These calculated values have been blurred a little, so none is exact

Formula; Symmetry; Case; Theory; Remark; Result
β-Ga2O3; C2/m; Be_Ga substitution next to S substituting for O; approximate HSE06; -; binding energy of the neutral pair 0.86 eV
wurtzite GaN; P63mc; interstitial F; approximate HSE06; F_i can rearrange into a lower defect; transition level above valence band (+1/-1) 0.98 eV
In0.5Ga0.5As, with In and Ga in alternate (001) planes (the real alloy is mostly random); -; V_As-V_Ga complex; approximate HSE06; v_Ga can rearrange into a lower defect; binding energy for E_F pinned at the conduction band's bottom 1.87 eV
zinc-blende GaAs; -; O on As's site next to Se on As's site; approximate HSE06; the host may rearrange around O_As–Se_As(0); ε(+2/0) above the valence band maximum 0.58 eV
zinc-blende SiGe; -; nearest-neighbour pair of As at a site normally held by Si and a single H interstitial, an ordered alloy; approximate HSE06; "As_Si–H_i(0) can rearrange into a lower defect; As_Si–H_i can rearrange into a lower defect"; binding energy (positive if they attract) (As_Si(+1) + H_i(-1) → As_Si–H_i(0)) 0.57 eV
B4 ZnO; -; one Na atom in place of a host Zn atom immediately neighbouring In occupying one Zn site; approximate HSE06; a level of Na_Zn may be missing; binding energy in the neutral charge state 3.18 eV
4H-SiC; P63mc; one P atom in place of a host Si atom with one O atom in an interstitial position as its nearest neighbour; approximate HSE06; -; equilibrium binding energy at mid-gap 0.28 eV
cubic BAs; F-43m; C_As substitutional defect directly beside As occupying one B site; approximate HSE06; "As_B–C_As(+1) can rearrange into a lower defect; As_B–C_As can rearrange into a lower defect"; complex binding energy with E_F at the valence band's top 2.04 eV
wurtzite AlN; -; C-on-N substitution and one H atom in an interstitial position on neighbouring sites; approximate HSE06; -; binding energy when E_F lies at mid-gap 1.91 eV
hexagonal La2O3; -; As interstitial in charge state -1; approximate HSE06; The lowest form's or the saddle's largest moves, in the smaller cell and then in HSE06, add up to over 0.8 Å, so HSE06's value is less sure; migration barrier (within the (0 0 1) plane) 0.2 eV
germanium; -; O at an interstitial site with one F atom in an interstitial position as its nearest neighbour; approximate HSE06; -; pair binding energy for a Fermi level at mid-gap 0.53 eV
monoclinic HfO2; P21/c; Si substituting for Hf paired with an O vacancy; approximate HSE06; "some electrons of Si_Hf–v_O(-4) may be the host's own; some electrons of Si_Hf(-2) may be the host's own"; association energy for Si_Hf(-2) + v_O(-2) → Si_Hf–v_O(-4) 0.98 eV
cubic Y2O3; Ia-3; complex of substitutional F on the O sublattice and a Ge_Y substitution; approximate HSE06; -; binding energy (positive if they attract) (F_O(+1) + Ge_Y(-1) → F_O–Ge_Y(0)) 1.11 eV
β-Si3N4; -; nearest-neighbor pair of an O atom occupying a N site and C replacing a Si atom; approximate HSE06; "C_Si–O_N(-7) can rearrange into a lower defect; the host may rearrange around C_Si–O_N(-7); C_Si–O_N(-7) may not be converged; some electrons of C_Si–O_N(-7) may be the host's own; C_Si(-4) can rearrange into a lower defect; some electrons of C_Si(-4) may be the host's own; C_Si(-4) may not be converged; the host may rearrange around O_N(-3); some electrons of O_N(-3) may be the host's own"; pair binding energy for a Fermi level at the conduction band's bottom 0.45 eV
HfSiO4; -; C on the O site paired with a O vacancy carrying total charge 0, zircon-type; approximate r2SCAN; In r2SCAN a form with the empty site further from the guest, or the host further rearranged, lies up to 0.8 eV below the lowest compact form; activation energy for migration (along [1 0 0]) 2.13 eV
bixbyite In2O3; -; Mg on In's site; approximate HSE06; the host may rearrange around Mg_In(+1); transition level below conduction band (+1/0) 2.41 eV
cubic BN; -; Mg_B-Si_B complex; approximate HSE06; -; complex binding energy with E_F at mid-gap 0.52 eV
TiO2; I41/amd; Mn on interstitial sites carrying total charge +3, anatase, unpaired electrons: 4; approximate r2SCAN; -; migration barrier (in all three dimensions) 1.17 eV
α-quartz SiO2; -; N_O substitutional defect immediately neighbouring Ge substituting for Si; approximate HSE06; -; ε(0/-1) above the valence band maximum 3.49 eV
monoclinic ZrO2; -; complex of Al substituting for Zr and Cl substituting for O; approximate HSE06; -; depth of the 0/-1 level below the CBM 0.49 eV
molybdenite (MoS2); P63/mmc; complex of P in place of one S atom and Ta substituting for Mo; approximate HSE06; -; binding energy at E_F = mid-gap -0.93 eV
GaP; F-43m; Mg interstitial in charge state +2, zinc-blende; approximate HSE06; -; migration barrier (in all three dimensions) 1.06 eV
rhombohedral LaAlO3; R-3c; vacant lanthanum site; approximate HSE06; -; (-1/-2) level measured from the valence band maximum 0.34 eV
BeO; P63mc; Mg_Be with a neighbouring V_Be with charge -2, wurtzite; approximate HSE06; -; migration barrier (within the (0 0 1) plane) 1.96 eV
zircon, ZrSiO4; -; mobile interstitial In carrying total charge +1; approximate r2SCAN; -; hopping barrier for long-range diffusion (along [0 0 1]) 0.38 eV
HfZrO4; Pc; nearest-neighbor pair of Ga on the Hf site and substitutional Al on the Zr sublattice, an ordered alloy; approximate HSE06; the host may rearrange around Al_Zr–Ga_Hf(0); binding energy (positive if they attract) (Al_Zr(0) + Ga_Hf(0) → Al_Zr–Ga_Hf(0)) 1.05 eV
ZnSe; -; Au atom at an interstitial site with charge +1, zinc-blende; approximate r2SCAN; -; migration barrier (in all three dimensions) 0.79 eV
Al2O3; R-3c; interstitially diffusing C [-2], corundum; approximate r2SCAN; -; diffusion barrier (in all three dimensions) 2.08 eV
InGaZnO4; P2/m; complex of substitutional Zn on the Ga sublattice and the In vacancy, an ordered alloy; approximate HSE06; "Zn_Ga–v_In(+1) can rearrange into a lower defect; the host may rearrange around Zn_Ga–v_In(+1); a lower state of Zn_Ga–v_In(+1) may be missing; Zn_Ga–v_In(0) can rearrange into a lower defect; the host may rearrange around Zn_Ga–v_In(0); Zn_Ga–v_In can rearrange into a lower defect"; location of ε(+1/0) above the valence band edge 0.44 eV
cuprite (Cu2O); -; complex of nitrogen in place of one oxygen atom and the copper vacancy; approximate HSE06; -; ε(0/-1) above the valence band maximum 0.76 eV
AlAs; F-43m; interstitial S atom [-2], zinc-blende; approximate r2SCAN; -; migration enthalpy (in all three dimensions) 1.86 eV
cubic diamond (C); -; Si substituting for C next to substitutional Sn on the C sublattice; approximate HSE06; -; binding energy associated with Si_C(0) + Sn_C(0) → Si_C–Sn_C(0) -3.08 eV